Surrogate-model predictions (not simulated directly).

Calculations on the interface between Ni(111) and LaAlO<sub>3</sub>(10−14) with ML-r2SCAN+rVV10 (remark: this method failed a lab check) yield a work of separation of 1.47 J m-2.
Calculations on the Pt(110)/MgO<sub>2</sub>H<sub>2</sub>(0001) interface with ML-r2SCAN+rVV10 (remark: this method failed a lab check) yield a work of separation of 0.68 J m-2.
Calculations on a neutral Fe vacancy in CaAg11Fe (C2/m) (Fe-rich) with ML-r²SCAN yield an energy of formation of 0.30 eV.
With ML-r²SCAN, we obtain for rhombohedral TlAg<sub>3</sub>TiTe<sub>4</sub> (R3m, rhombohedral) an electronic contribution to the dielectric constant from r2SCAN of 8.6.
With ML-r²SCAN, we obtain for Ti3AgSnSeO12 (Immm) (at 300 K) a lattice thermal conductivity without isotope scattering of 7.5 W m-1 K-1.
With ML-r2SCAN+rVV10 with HSE06 band edges, we obtain for a film of RuSb<sub>2</sub>(101) on SrTiO<sub>3</sub>(110), lattice match 2 a valence band offset of RuSb<sub>2</sub> with respect to SrTiO<sub>3</sub> of 2.87 eV.
With ML-DD-RSH-CAM, we obtain for a substitutional Ce impurity at the Li site (Ce<sub>Li</sub>) in orthorhombic ordered Li<sub>2</sub>CuSb<sub>0.5</sub>P<sub>0.5</sub> (Pmn2<sub>1</sub>, orthorhombic) (remark: further charges may be stable) an E(0/-1) - E<sub>VBM</sub> of 1.18 eV.
Calculations on amorphous Si<sub>0.5</sub>Y<sub>0.41</sub>Ta<sub>0.09</sub>O<sub>1.528</sub>N<sub>0.208</sub> with an ML model of a learned potential yield a density of 4.24 g/cc.
With ML-HSE, we obtain for AuAlN2 (P3m1) a predicted E<sub>g</sub> of 1.21 eV.
With an ML model of a dielectric-dependent hybrid + SOC, we obtain for an YScO<sub>3</sub>/CaZr<sub>0.75</sub>Ti<sub>0.25</sub>O<sub>3</sub> heterostructure, coherently strained to (001)-oriented PbZr<sub>0.75</sub>Ti<sub>0.25</sub>O<sub>3</sub> (remark: this method failed a lab check) a valence band offset of YScO<sub>3</sub> with respect to CaZr<sub>0.75</sub>Ti<sub>0.25</sub>O<sub>3</sub> of 0.39 eV.
Calculations on a (1 0 -1)-oriented surface of monoclinic Mg<sub>2</sub>BeSn<sub>2</sub>As<sub>5</sub>P (P2<sub>1</sub>/c, monoclinic) with ML-r²SCAN yield a valence band maximum below the vacuum level of 4.81 eV.
Calculations on a (1 1 4)-oriented surface of tetragonal Hf<sub>7</sub>Zn<sub>6</sub> (I4/mmm, tetragonal) with an ML model of the study of adsorption in HSE06 (starting from r2SCAN's structures) yield a HSE06 adsorption energy of O of -3.35 eV.